Estimated by a model fitted to DFT

According to surrogate HSE06, the O_N-O_N pair in wurtzite AlN has an energy lowering upon pairing, O_N(-1) + O_N(+1) → O_N–O_N(0) of 1.17 eV. According to ML-predicted r2SCAN, Cr atom at an interstitial site with charge 0 in C (Fd-3m) (diamond-cubic) has a diffusion barrier of 2.65 eV. According to ML-predicted r2SCAN, Cr(i) in charge state +2 in 4H-SiC has a rate-limiting migration barrier of 3.12 eV. According to ML-r²SCAN, vanadium migration by the interstitial mechanism in Cu2O (Pn-3m) (cuprite, charge +2) has a migration barrier of 0.76 eV. According to ML-HSE06, Sr substituting for Ge paired with an extra, interstitial Fe atom in α-quartz GeO2 (remark: shallow levels aren't counted) has a thermodynamic +1/0 level above the valence band of 1.73 eV. At the ML-HSE06 level, a nearest-neighbor pair of a beryllium atom occupying a titanium site and beryllium at a titanium site in anatase TiO2 (remark: shallow levels aren't counted) shows an energy of the -2/-4 transition above the valence band top of 1.62 eV. At the ML-estimated HSE06 level, the first-neighbour pair formed by the Ag-on-Ga substitution and the V_O defect in beta-Ga2O3 (C2/m) shows a binding energy (positive if they attract) (between neutral defects) of 4.73 eV. According to estimated HSE06, a Be interstitial paired with interstitial H in m-ZrO2 has a complex binding energy, Be_i(+2) + H_i(-1) → Be_i–H_i(+1) of 1.29 eV. According to ML-predicted HSE06, interstitial Mn as a nearest neighbour of P on the La sublattice in hexagonal La2O3 has a binding energy associated with P_La(0) + Mn_i(-1) → P_La–Mn_i(-1) of 1.91 eV. According to ML-predicted HSE06, Lu on Hf's site next to Sn on Hf's site in monoclinic HfO2 (P21/c) has a charge-neutral pair binding energy of 0.15 eV. According to ML-HSE06, the C_i-K_i pair in cubic Sc2O3 (Ia-3) (remark: shallow levels aren't counted) has a E(0/-1) − E_VBM of 3.68 eV. At the ML-estimated HSE06 level, Be on Ga's site next to interstitial Mn in wurtzite GaN (remark: shallow levels aren't counted) shows a transition level above valence band (0/-1) of 3.11 eV. According to estimated HSE06, the Mg_Ga-F_i complex in zinc-blende GaP (F-43m) (remark: shallow levels aren't counted) has a 0/-2 charge-state transition energy above the VBM of 0.86 eV. At the ML-predicted HSE06 level, Ca on In's site next to Li on In's site in bixbyite In2O3 (Ia-3) shows an equilibrium binding energy at mid-gap of 0.36 eV. At the estimated HSE06 level, the Ge_Si-Li_i complex in beta-Si3N4 (remark: shallow levels aren't counted) shows a E(+1/-1) − E_VBM of 3.79 eV. At the ML-HSE06 level, the Re-on-Ga substitution with substitutional Sn on the Ga site as its nearest neighbour in ZB GaAs shows a binding energy with the Fermi level at the conduction band's bottom of 0.3 eV. According to ML-HSE06, Ca on B's site next to Ga on B's site in cubic BN (remark: shallow levels aren't counted) has a thermodynamic 0/-1 level above the valence band of 1.52 eV. At the ML-HSE06 level, a single N atom replacing O next to the Sc_Sn substitutional defect in rutile SnO2 shows a binding energy (Fermi level at the conduction band's bottom) of -0.47 eV. At the surrogate HSE06 level, an interstitial Zn atom immediately neighbouring one Nb atom in place of a host Zn atom in wurtzite ZnO shows a neutral-state association energy of 0.14 eV. At the ML-predicted HSE06 level, the first-neighbour pair formed by W substituting for Ga and the Cr interstitial in GaSb-I shows an energy lowering upon pairing, W_Ga(-1) + Cr_i(0) → W_Ga–Cr_i(-1) of 0.68 eV. According to surrogate HSE06, Si on Mo's site next to Ta on Mo's site in bulk 2H-MoS2 (remark: shallow levels aren't counted) has a position of the -1/-2 level above the VBM of 0.74 eV. According to ML-estimated r2SCAN, interstitial Co diffusion in HfSiO4 (I41/amd) (zircon-type, charge +2) has a migration barrier of 0.57 eV. At the ML-HSE06 level, Be on the In site next to a Fe_i interstitial in zinc-blende InP (remark: shallow levels aren't counted) shows a position of the +1/0 level above the VBM of 0.66 eV. At the ML-predicted HSE06 level, Li on Al's site next to Mo on La's site in rhombohedral LaAlO3 (R-3c) shows a binding energy (positive if they attract) (Fermi level at the conduction band's bottom) of -0.41 eV.